Predictions of a model fitted to DFT for possibly hypothetical materials

Calculations on Sr$_7$Y$_6$F$_{31}$ (space group R3, #146) with ML-HSE06 yield an electronic dielectric constant of 2.5.

With ML-PBEsol+U, we obtain for Mn$_3$Mo$_2$O$_7$ (space group Fmmm, #69) an electronic dielectric constant of 6.5.

Calculations on KLuSiP$_2$O$_7$F$_4$ (space group P$\bar{1}$, #2) with ML-r2SCAN yield an electronic dielectric constant of 2.3.

Calculations on Cs3Rb2NpO6 (space group C2/m) with ML-HSE06 yield an electronic dielectric constant of 3.2.

With ML-HSE06, we obtain for TlCr$_3$V$_2$S$_8$ (space group Pmn2$_1$, #31) an electronic dielectric constant of 9.

Calculations on Mg$_3$HgTe$_4$ (space group P$\bar{4}$3m, #215) with ML-r2SCAN and r2SCAN+rVV10 yield an electronic dielectric constant of 6.3.

With ML-r2SCAN, we obtain for Tl$_2$GeF$_6$ (space group Fm$\bar{3}$m, #225) an electronic dielectric constant of 2.6.

With ML-r2SCAN, we obtain for YSbCl$_3$ (space group P$\bar{3}$, #147) a high-frequency dielectric constant ε$_∞$ (r2SCAN) of 4.5.

With ML-r2SCANh, we obtain for BeCdGe$_2$P$_4$ (space group I$\bar{4}$, #82) an electronic dielectric constant of 10.

With ML-r2SCAN, we obtain for LiNbO3-type MgSnO$_3$ an electronic dielectric constant of 3.7.

Calculations on Ca$_3$GaAs$_3$ (space group Pnma, #62) with ML-r2SCAN yield a high-frequency dielectric constant ε$_∞$ (r2SCAN) of 9.

Calculations on CuTiGeS$_4$ (space group I$\bar{4}$, #82) with ML-HSE06, on the structure from r2SCANh yield a HSE06 electronic dielectric constant of 7.7.

Calculations on CsBr$_2$Cl$_5$ (space group Ama2, #40) with ML-r2SCAN and r2SCAN+rVV10 yield an electronic dielectric constant of 3.6.

With ML-HSE06, we obtain for SrYNaSe$_3$ (space group Cmcm, #63) an electronic dielectric constant of 5.2.

With ML-r2SCAN, we obtain for GeP (space group P6$_3$mc, #186) an electronic dielectric constant of 10.

With ML-r2SCAN, we obtain for Sc$_3$GaO$_6$ (space group Ia$\bar{3}$, #206) an electronic dielectric constant of 4.3.